To the reader: each result here is what a machine-learned model estimates the named functional would give, not a calculation or measurement. Some random noise has been added.

The ML-predicted r2SCAN result for the separation energy per unit area (after relaxation, impurity kept on the side that minimizes the energy) of the TiN(001)/TiSi-ended Mn5Si3-type Ti5Si3(0001) stack with N at 0.43 monolayer coverage between the layers (remark: not checked against measurements) is 0.8 J/m².
This section concerns Mo2C(101) (ζ-Fe2N structure) covered first with a sheet density of 8.3e14 F atoms per cm² and then with Pd(111) (remark: not checked against measurements), whose relaxed film-substrate work of separation in ML-predicted r2SCAN is 0.61 J/m2.
[ML-predicted r2SCAN+rVV10] The separation energy per unit area (after relaxation, impurity kept on the side that minimizes the energy) for the Al3Sc(111)/C49-type TiSi2(001) interface after the addition of a sheet density of 1.3e15 Cl atoms per cm² (remark: this method has passed no lab check, and failed one on pairs that react) is 0.36 J/m2.
For a system consisting of the Ir(001)/B-type pentoxide-type Ta2O5(110) junction incorporating 4.1e14 atoms/cm² of F (remark: this method failed a lab check: a work of adhesion's change between two substrates), the ML-predicted r2SCAN+rVV10 relaxed work of adhesion is about 1.2 J/m².
At the ML-predicted r2SCAN level, the relaxed separation work (lower of the values for leaving the impurity on the film or on the substrate) for the Rh(111)/PdCoO2(01-12) (delafossite structure) junction incorporating an amount of Cl equivalent to 0.42 ML (remark: not checked against measurements) is 0.0 J/m2.
The ML-predicted r2SCAN+rVV10 relaxed work of adhesion for an overlayer of Pt(001) on RuO2(110) (rutile structure) with Al at 0.92 monolayer coverage at the buried interface (remark: this method has passed no lab check, and failed one on pairs that react) is 4.4 J/m2.
The ML-predicted r2SCAN work of separation (relaxed, with the impurity staying on whichever surface gives the lower energy) for an interface holding an amount of N equivalent to 0.58 ML between Ru(0001) and MnP-type IrSi(011) (remark: not checked against measurements) is 1.4 J/m2.
At the ML-predicted r2SCAN+rVV10 level, the interfacial work of separation for the Pb(001)/RhSi(110) (FeSi structure) junction incorporating P at a dose of 3.2e14 cm^-2 (remark: this method has passed no lab check, and failed one on pairs that react) is 0.6 J/m².
The ML-predicted r2SCAN data give the work of separation after relaxation for the Rh(001)/corundum-type Al2O3(0001) interface with 11.2 N atoms per square nanometre (remark: not checked against measurements) as 0.7 J/m².
Our ML-predicted r2SCAN+rVV10 estimate of the interfacial work of separation for the Mg(0001)/fluorite-type CaF2(111) boundary decorated with Zr at a dose of 5.2e14 cm^-2 (remark: this method failed a lab check: a work of adhesion's change between two substrates) is 1.0 J/m2.
Turning to the interface between Mo(110) and antifluorite-type Na2O(111) containing 1.3e15 Cl atoms per square centimetre (remark: this method failed a lab check: a work of adhesion's change between two substrates), the ML-predicted r2SCAN+rVV10 relaxed film-substrate work of separation amounts to about 0.8 J/m².
In the case of the Pb(001)/YF3(001) (β-YF3 structure) interface after the addition of Mn at a coverage of 1.80 ML (remark: this method failed a lab check: a work of adhesion's change between two substrates), the work of separation after relaxation from ML-predicted r2SCAN+rVV10 is about 0.7 J/m2.
We consider Ir(111) bonded to rutile-type OsO2(110) with S impurities at 3.3e14 cm⁻² in between (remark: this method has passed no lab check, and failed one on pairs that react), for which the ML-predicted r2SCAN+rVV10 work of separation (relaxed, with the impurity staying on whichever surface gives the lower energy) is 1.4 J/m2.
Applied to Mo(110) in contact with β-YF3-type YF3(010) across an interface containing 10.8 Ti atoms per square nanometre (remark: not checked against measurements), ML-predicted r2SCAN gives the relaxed separation work (lower of the values for leaving the impurity on the film or on the substrate) as about 1.2 J/m2.
